Surrogate-model predictions

According to ML-predicted hybrid DFT (HSE06), Mg on B's site next to Sn on B's site in h-BN (P63/mmc) (remark: shallow levels aren't counted) has a (1+/2+) double donor level below the conduction band of 5.11 eV.